Values estimated by a neural network

Within ML-r²SCAN with HSE06's shift, amorphous Ga66Ag19W15 oxide (remark: a learned potential made the glass; this method failed a lab check) is found to have a predicted Tauc gap of 3.70 eV.

Within ML-r²SCAN with HSE06's shift, Ti0.83P0.12Y0.05O2.035 glass (remark: a learned potential made the glass; this method failed a lab check) is found to have a predicted Tauc gap of 4.08 eV.

Within ML-r²SCAN with HSE06's shift, amorphous Ge14Sb25S13Se48 (remark: a learned potential made the glass; this method failed a lab check) is found to have a predicted Tauc gap of 1.44 eV.

As0.28S0.72 glass was studied in ML-r²SCAN with HSE06's shift (remark: a learned potential made the glass; this method failed a lab check), where its predicted Tauc gap equals 2.20 eV.

In0.13Si0.21Se0.03S0.63 glass was studied in ML-r²SCAN with HSE06's shift (remark: a learned potential made the glass; this method failed a lab check), where its predicted Tauc gap equals 2.57 eV.

amorphous S40Al32Si28 oxide was studied in ML-r²SCAN with HSE06's shift (remark: a learned potential made the glass; this method failed a lab check), where its predicted Tauc gap equals 7.10 eV.

Within ML-r²SCAN with HSE06's shift, Sn0.33In0.33Ba0.18Ge0.16O1.655 glass (remark: a learned potential made the glass; this method failed a lab check) is found to have a predicted Tauc gap of 2.73 eV.

amorphous Ba86Si12Ir2 oxide was studied in ML-r²SCAN with HSE06's shift (remark: a learned potential made the glass; this method failed a lab check), where its predicted Tauc gap equals 3.67 eV.